## (221) TiGe3 surface in Pm-3m, no. 221
ML-DFT-r2SCAN results
work function Φ: 4.3 eV

## (100) Hg2Pt4O surface in C2/m, no. 12
ML-DFT-r2SCAN results
work function Φ: 5.3 eV